# A fitted model's guesses for real and hypothetical materials (not first-principles results)

When the CoGe2 (201) (Cmce)/YSi2 (10-10) (P6/mmm) interface is calculated with ML-r2SCAN+rVV10 (remark: this method failed a lab check), the work of separation is 2.11 J/m². We ran ML-DFT-r2SCAN on a neutral O monovacancy (VO) in tetragonal Y2Ge2O7 (O-rich regime) and found that its formation energy is 3.70 eV. We ran ML-r2SCAN+rVV10 with HSE06 band edges on Cu2ZnSiS4 (010) (Pmn2_1)/CaF2 (111) (Fm-3m) and found that its valence offset (film less substrate) is 4.46 eV. When a TiCu2Al contact to InAlP2 (110) is calculated with ML-DFT-r2SCAN, the interface energy is 0.81 J/m². When MgSe [F-43m] is calculated with ML-r2SCAN+rVV10 (remark: without LO-TO splitting), the highest zone-center phonon is 278 cm⁻¹. We ran an ML model of a learned potential on amorphous Sb33As17S50 and found that its density is 4.04 g/cm³. When Li2CdVSe4 [#31] is calculated with ML-DFT-r2SCAN, the bulk modulus is 35.7 GPa. We ran ML-r2SCAN on a learned potential's paths on V_Hf migration in HfAlGe [#63] (path: the easiest) and found that its migration barrier is 2.31 eV. We ran an ML model of the study of a defect (r2SCAN+rVV10, against HSE06's band edges) on H at an interstitial site (H_i) in SiSe [#14] (remark: further charges may be stable) and found that its defect's formation energy in mid-gap, under the growth that favours it is 1.55 eV. We ran ML-r2SCAN+rVV10 with HSE06 band edges on Zn2SnO4 (010) (Imma) [spinel (110)]/BaO2 (001) (I4/mmm) and found that its valence offset (film less substrate) is -0.33 eV. We ran ML-DFT-r2SCAN on the interface between largely disordered Rh3Nb and ZrO2 (remark: a learned potential made the glass; this method failed a lab check) and found that its effective work function is 4.33 eV. When Zn9Cr2In4Ag36Pd9 [#164] is calculated with ML-DFT-r2SCAN, the shear modulus is 29.4 GPa. We ran ML-r2SCAN+rVV10 with HSE06 band edges on a film of Ni (111) on NaCl (001) and found that its electron barrier is 2.73 eV. We ran ML-DFT-r2SCAN on IrF4 [#64] (remark: without LO-TO splitting) and found that its highest zone-center phonon is 678 cm⁻¹. We ran ML-r2SCAN+rVV10 on amorphous Ge47Te44As9 (remark: a learned potential made the glass) and found that its formation energy is 0.08 eV/atom. We ran ML-DFT-r2SCAN on a (10-12)-oriented surface of AcMnGa6 [#162] and found that its work function is 3.94 eV. We ran ML-r2SCAN+rVV10 with HSE06 band edges on a film of Ti6O (10-10) (P-31c) on As2Se3 (010) (P2_1/c) (remark: this method failed a lab check) and found that its electron barrier is 1.13 eV. We ran ML-DFT-r2SCAN on the interface between Y3Ir and ZrO2 (remark: a learned potential made the glass; this method failed a lab check) and found that its effective work function is 3.56 eV. We ran ML-DFT-r2SCAN on Y4Pt3Si [#6] and found that its mean linear thermal expansion at 300 K is 10.6 ppm/K. When 1L PdSe2 in contact with Ag (111) is calculated with ML-r2SCAN+rVV10, the unrelaxed work of separation is 0.99 J/m². When Mn replacing Pt (MnPt) in Y2MgPtO6 [#14] is calculated with an ML model of the study of a defect (r2SCAN, against HSE06's band edges) (remark: further charges may be stable), the defect's formation energy in mid-gap, under the growth that favours it is -0.07 eV. When CuIn8 [#139] is calculated with ML-DFT-r2SCAN, the formation energy is 0.07 eV per atom. We ran ML-DFT-r2SCAN on the (10-10) surface of DyLiGe [P63mc] and found that its surface energy is 1.29 J/m². We ran ML-DFT-r2SCAN on the interface between crystalline AlTa and Al2O3, with 7 O/nm² at the interface (remark: a learned potential made the glass) and found that its unrelaxed work of separation is 1.91 J/m². We ran ML-r2SCAN+rVV10 with HSE06 band edges on a Mn substitutional on Y in yttrium(III) selenide (Y<sub>2</sub>Se<sub>3</sub>) [Fddd, No. 70] (remark: further charges may be stable) and found that its transition level above valence band (0/-1) is 0.88 eV. We ran ML-r2SCAN, quasi-harmonic to first order on Al16ZnCd3As16S4 [#1] and found that its mean linear thermal expansion at 300 K by r2SCAN is 5.2 10⁻⁶/K. When CuAl2Se4O16 [#164] (absolute temperature 300 K) is calculated with ML-DFT-r2SCAN, the isotopically pure lattice thermal conductivity is 2.27 W/(m K). We ran ML-DFT-r2SCAN on a (11-1)-oriented surface of Bi5Rh2O12 [#12] and found that its surface energy is 0.54 J/m². When amorphous SiO2/HfO2 with an oxide layer of 50% Ge and 50% Nb, at 3.6×10¹⁴ cations/cm² is calculated with ML-DFT-r2SCAN (remark: a learned potential made the glass; this method failed a lab check; the HfO2 is largely crystalline), the threshold shift is -0.155 V. We ran ML-r2SCAN+rVV10 on the GeAs2 homobilayer (remark: this method failed a lab check) and found that its work of separation is 0.319 J/m². When amorphous 30.3Ga2O3-25.4Al2O3-36.1SnO2-8.2In2O3 (mol%) is calculated with ML-r2SCAN with HSE06's shift (remark: a learned potential made the glass; this method failed a lab check), the estimated Tauc gap is 3.16 eV. When the (01-2) surface of Mg3Ta2O8 [P-1] (from the bulk band edges) is calculated with ML-DFT-r2SCAN, the ionization energy is 7.86 eV.